Machine-learning estimates, not calculations

- monoclinic hafnium oxide [P2$_1$/c], Fe$_\text{i}$ migration, monoclinic, neutral: surrogate r2SCAN migration barrier 2.32 eV